None of the values below was calculated or measured; each is a machine-learned estimate of what the named method would yield. Some random noise has been added.

Within the ML-predicted HSE06 approximation, the Eb (positive = bound) for neutral defects for a nearest-neighbor Crᵢ–F_N pair in h-boron nitride (#194) takes the value 3.1 eV.
Density functional theory with ML-predicted HSE06 puts the binding energy for neutral defects (positive means attraction) for the $\mathrm{Co_{Zr}}$-$\mathrm{Sc_{i}}$ complex in monoclinic ZrO$_2$ at 6.3 eV.
According to ML-predicted HSE06, the E_b for neutral pair from neutral constituents (> 0 is attractive) for the Br_O–Ni_Be center in wurtzite BeO equals about 2.2 eV.
Result for the yttrium–scandium complex (Y_Cd–Sc_Cd) in cubic CdTe, ML-predicted HSE06 level, binding energy (positive if they attract) (between neutral defects): about 0.58 eV.
Entry for Sb substituting for W paired with the F_S substitutional defect at nearest-neighbour distance in 1L-WS2: ML-predicted HSE06 pairing energy (isolated neutral defects minus neutral pair, positive if bound) = about 2.5 eV.
ML-predicted HSE06 puts the binding energy of the complex (> 0 is attractive) for neutral pair from neutral constituents for Al on Cu's site next to interstitial F in Cu2O (Pn-3m) at 2.89 eV.
Next is the chlorine-ruthenium pair (Cl_O–Ru_La) in rhombohedral perovskite lanthanum aluminum oxide, where ML-predicted HSE06 puts the complex binding energy (neutral defects, positive = bound) at 2.4 eV.
The defect-defect binding energy obtained with ML-predicted HSE06 for the Zr adatom immediately neighbouring As occupying one Se site in 1L-MoSe2 (remark: all defects neutral) is 1.1 eV.
The ML-predicted HSE06 number for the Eb (neutral pair from neutral constituents, isolated defects minus complex) of a pair made of an interstitial Nb atom and a Ni-on-Al substitution (Nb_i–Ni_Al) in 2H-aluminum nitride is 5.58 eV.
At the ML-predicted HSE06 level, the pair binding energy for 1L-MoTe2 with a single Sc atom replacing Te sitting right next to the Sc adatom (remark: all defects neutral) is 0.4 eV.
Here the Eb (neutral defects, positive if bound) for Ag on W's site next to interstitial Cr in 2H-WSe2 (P63/mmc) is given by ML-predicted HSE06 as 2.9 eV.
In this work, the binding energy (positive if they attract) (between neutral defects) for a vacancy of Ca next to Al on Ca's site in CaF2 (Fm-3m) at the ML-predicted HSE06 level is 6.6 eV.
Next is a defect pair of a missing lanthanum atom and bromine incorporated on the oxygen sublattice (v(La)–Br(O)) in hexagonal La2O3, where ML-predicted HSE06 puts the pair binding energy for neutral pair from neutral constituents (> 0 is attractive) at 4.9 eV.
Checked the ML-predicted HSE06 binding energy (positive if they attract) (between neutral defects) for interstitial Mo next to interstitial Sc in anatase TiO2 (I41/amd) and got about 0.0 eV.
Turning to the Si-S pair (Si_Ge–S_i) in rutile germanium(IV) oxide (P42/mnm, #136), the ML-predicted HSE06 pair binding energy (positive = bound) for neutral defects amounts to about 0.7 eV.
The value we adopt for the ML-predicted HSE06 Eb (isolated defects minus complex) for neutral defects of Co on In's site next to interstitial N in zinc-blende InP (F-43m) is 1.84 eV.
